Within ML-HSE, NaAgBe2F6 (C2/c) is found to have an estimated band gap of 5.2 eV.
Within ML-r²SCAN, RuPd15O8 (Cm) is found to have an E_form of -0.3 eV per atom.